Machine-learning estimates, not calculations

Cmcm ZrSi2(021) on P63/mmc Tb(10-11)
functional: ML-r2SCAN+rVV10
work of separation: 3 J/m²